# Machine-learning estimates for real and hypothetical materials (not simulated directly)

We ran ML-r²SCAN on PdSn in contact with SiGe(001) and found that its interface energy is 0.76 J/m².
When Mn(OH)2 in bilayer form is calculated with ML-r2SCAN+rVV10 (remark: this method failed a lab check), the work of separation is 0.568 J/m².
When amorphous Al0.5La0.5O1.09N0.27/4H-SiC is calculated with ML-r2SCAN with hybrid band edges (remark: a learned potential made the glass; this method failed a lab check), the electron barrier is 0.52 eV.
We ran ML-r²SCAN on CsIr4As12 (space group Im-3, #204) and found that its formation energy is -0.44 eV per atom.
When RuSb in contact with InAlP2(001) is calculated with ML-r²SCAN, the interface energy is 0.67 J/m².
When the (111) surface plane of FrCrBr3 (space group C2/m, #12) (from the bulk band edges) is calculated with ML-HSE, the ionization energy is 5.34 eV.
When Au3TaTe4 (space group P-43m, #215) is calculated with ML-r2SCAN and r2SCAN+rVV10, the static dielectric constant is 10.1.
When the (12-31) surface of Mo12P7 (space group P-6) is calculated with ML-r²SCAN, the work function is 4.42 eV.
When GeSiSbS glass (atomic ratio Ge:Si:Sb:S = 30:12:19:39) is calculated with ML-r2SCAN+D3 (remark: a learned potential made the glass), the formation energy is -0.21 eV/atom.
When the (212) surface plane of MgZr2Ag (space group P4/mmm, #123) is calculated with an ML model of the study of adsorption in HSE06 (starting from r2SCAN's structures), the adsorption energy of OH by HSE06 is -2.20 eV.
We ran ML-r²SCAN on Al7Si2P7 (space group R3m) and found that its hole mass is 0.65 m_e.
We ran ML-r2SCAN+rVV10 on Ir(111) on Sr-ended SrHfO3(010) (orthorhombic perovskite structure) (remark: this method failed a lab check) and found that its work of separation is 1.01 J/m².
When KVO3 (space group Pmna, #53) is calculated with ML-r²SCAN, the mean lattice thermal conductivity with one isotope of each element at 300 K by the Boltzmann equation in r2SCAN is 1.14 W/(m K).
When AgPt2SeS2 (space group C2/m, #12) is calculated with ML-r2SCAN+rVV10, the hole mass is 0.65 m_e.
When WTaN glass (atomic ratio W:Ta:N = 41:40:19, mass density 2.564 g cm⁻³) is calculated with ML-r2SCAN+rVV10 (remark: a learned potential made the glass), the Young's modulus is 277 GPa.
When dilute nitrogen at a substitutional site (N_{C}) in C (space group R-3m, #166) is calculated with ML-r2SCAN+rVV10, the heat of solution from its element is 0.78 eV.
We ran ML-HSE on BeInAsSe (space group Pmn21) and found that its formation energy is -0.56 eV per atom.
We ran ML-r2SCAN+rVV10 on AuAlSiSb4 (space group I-4, #82) (temperature: 300) and found that its mean lattice thermal conductivity with one isotope of each element at 300 K by the Boltzmann equation in r2SCAN is 1.93 W/(m K).
We ran ML-DD-r2SCANH with spin-orbit coupling on K16Si7CSe8S16 (space group Cm, #8) and found that its estimated band gap is 4.22 eV.
When Ti–Ba–O glass (29.3 at.% Ti, 6 at.% Ba and 64.7 at.% O) is calculated with ML-r2SCAN+rVV10 (remark: a learned potential made the glass), the density is 4.26 g/cm³.
When the (130) surface of RbNa(SH)2 (space group I4/m) (from the bulk band edges) is calculated with ML-HSE, the ionization energy is 5.36 eV.
We ran ML-r²SCAN on Mg in contact with AlGaN2(000-1) and found that its interface energy is -0.11 J/m².
We ran ML-r²SCAN on TaN in contact with AlGaN2(0001) and found that its interface energy is -1.09 J/m².
When Nb2GeTe4 in bilayer form is calculated with ML-r2SCAN+rVV10 (remark: this method failed a lab check), the work of separation is 0.328 J/m².